According to ML-r2SCAN+rVV10 with HSE06 band edges, Ag(111) on LaOCl(001) has a φ_Bn of 1.64 eV.

According to ML-r2SCAN+rVV10 with HSE06 band edges, Pt(001) on LaInO₃(100) has a φ_Bn of 2.04 eV.

At the ML-r2SCAN+rVV10 with HSE06 band edges level, Ag(111) on Ca-ended CaZrO3(010) (orthorhombic perovskite structure) shows a φ_Bn of 2.54 eV.

According to ML-r2SCAN+rVV10 with HSE06 band edges, Pd(001) on CuAlO₂(011̄2) has a φ_Bn of 2.07 eV.

At the ML-r2SCAN+rVV10 with HSE06 band edges level, Al(001) on AlF3(10−10) (rhombohedral trifluoride structure) shows a φ_Bn of 2.12 eV.

According to ML-r2SCAN+rVV10 with HSE06 band edges, Bi(0001) on NaCl(001) has a φ_Bn of 3.16 eV.

According to ML-r2SCAN+rVV10 with HSE06 band edges, Ta(110) on β-gallia-type Ga₂O₃(010) has a φ_Bn of 0.47 eV.

At the ML-r2SCAN+rVV10 with HSE06 band edges level, TiN(001) on PbWO₄(001) shows a φ_Bn of 0.64 eV.

According to ML-r2SCAN+rVV10 with HSE06 band edges, Cu(111) on KBr(110) has a φ_Bn of 2.30 eV.

According to ML-r2SCAN+rVV10 with HSE06 band edges, Pt(001) on Zr-terminated CaZrO₃(010) has a φ_Bn of 3.03 eV.

At the ML-r2SCAN+rVV10 with HSE06 band edges level, Sn(100) on β-silicon nitride-type Si₃N₄(0001) shows a φ_Bn of 3.84 eV.

At the ML-r2SCAN+rVV10 with HSE06 band edges level, Al(111) on LaInO₃(100) shows a φ_Bn of 0.87 eV.